Estimates for ideal, clean interfaces

| crystal | functional | remark | work of separation [J/m²] |
|---|---|---|---|
| HoRh(111) deposited on silver copper sulfide (110) | ML-estimated r2SCAN+rVV10 | this method failed a lab check: work of separation | 2.8 |
| Fd-3m Co3O4(100) on Fm-3m Ba2MgWO6(100) | ML-estimated r2SCAN+rVV10 | - | 2.4 |
| iridium(100) deposited on calcium uranate (01-12) | ML-estimated r2SCAN+rVV10 | this method failed a lab check: work of separation | 1.6 |
| dinickel silicide (101) deposited on Sb$_2$TeSe$_2$(0001) | ML-estimated r2SCAN+rVV10 | this method failed a lab check: work of separation | 1.1 |
| Fm-3m Cu(111) on Pm-3m HfRu(111) | ML-estimated r2SCAN+rVV10 | - | 3.7 |
| iron diphosphide (001) deposited on Sr$_2$Sn(100) | ML-estimated r2SCAN+rVV10 | - | 1.8 |
| Nb$_5$Ge$_3$(110) deposited on Ta$_2$Ni(211) | ML-estimated r2SCAN+rVV10 | - | 4.5 |
| tetragonal molybdenum dioxide (100) deposited on scandium dodecaboride (110) | ML-estimated r2SCAN+rVV10 | - | 2.7 |
| calcium(100) deposited on strontium molybdate (101) | ML-estimated r2SCAN+rVV10 | this method failed a lab check: work of separation | 0.9 |
| HgIn(10-14) deposited on magnesium silicide (110) | ML-estimated r2SCAN+rVV10 | this method failed a lab check: work of separation | 1.2 |
| barium trisulfide (101) deposited on indium phosphate (010) | ML-estimated r2SCAN+rVV10 | - | 0.9 |
| diplatinum silicide (112) deposited on manganese sulfide (100) | ML-estimated r2SCAN+rVV10 | this method failed a lab check: work of separation | 1.2 |
| scandium disilicate (110)/thallium(0001) interface | ML-estimated r2SCAN+rVV10 | this method failed a lab check: a work of adhesion's change between two substrates | 0.4 |
| dysprosium(0001) deposited on holmium(10-11) | ML-estimated r2SCAN+rVV10 | - | 2.1 |
| zinc aluminate (110) deposited on barium stannate (110) | ML-estimated r2SCAN+rVV10 | - | 3 |
| Nb$_2$Se(001) deposited on PtSn(10-10) | ML-estimated r2SCAN+rVV10 | - | 1.1 |